Estimated by a model fitted to DFT

Calculations on a defect pair of vanadium in an interstitial position and carbon substituting for hafnium in baddeleyite-type hafnium dioxide with ML-HSE06 yield a complex binding energy (n-type limit, E_F = E_c, positive = bound) of 2.31 eV.

Calculations on the 1NN complex of C on the O sublattice with a single Ca atom replacing In in bixbyite In2O3 with ML-predicted HSE06 yield a neutral binding energy of 3.17 eV.

With ML-HSE06, we obtain for the Li_Sr-F_i complex in tetragonal SrTiO3 a complex binding energy with E_F at the conduction band's bottom of 0.18 eV.

With surrogate HSE06, we obtain for Lu on Ge's site next to Mn on Ge's site in alpha-quartz GeO2 a complex binding energy with E_F at the conduction band's bottom of -0.5 eV.

With ML-predicted HSE06, we obtain for a Co atom at an interstitial site beside N replacing an O atom in HfSiO4 (I41/amd) a binding energy of the pair in charge state +4 of -0.42 eV.

Calculations on a complex of the Zn_Sc substitutional defect and a vacancy left by a missing O atom at nearest-neighbour separation in cubic Sc2O3 with surrogate HSE06 yield a neutral-state association energy of 4.03 eV.

Calculations on Hf on In's site next to a vacancy of Ga in In0.5Ga0.5As, with In and Ga in alternate (001) planes (the real alloy is mostly random) with ML-predicted HSE06 yield a binding energy (positive if they attract) (Hf_In(+1) + v_Ga(-2) → Hf_In–v_Ga(-1)) of 0.68 eV.

Calculations on the Hf_Ga-Mn_i complex in crystalline InGaZnO4, with Ga and Zn ordered in rows with ML-predicted HSE06 yield a binding energy with pair and constituents neutral of 0.19 eV.

Calculations on interstitial N next to interstitial Ni in wurtzite AlN with estimated HSE06 yield a binding energy (positive if they attract) (N_i(-1) + Ni_i(0) → N_i–Ni_i(-1)) of 1.05 eV.

Calculations on Mo on Ga's site next to a vacancy of N in wurtzite GaN with surrogate HSE06 yield a fixed-charge binding energy (q = 0) of 1.94 eV.

Calculations on Ta substituting for La directly beside a single Al atom replacing La in hexagonal La2O3 with surrogate HSE06 yield a binding energy of the neutral pair of 0.33 eV.

With estimated HSE06, we obtain for a single Ti atom replacing Hf in the first coordination shell of a single Ge atom replacing Zr in HfZrO4 (Pc) (an ordered alloy) a binding energy with pair and constituents neutral of 0.23 eV.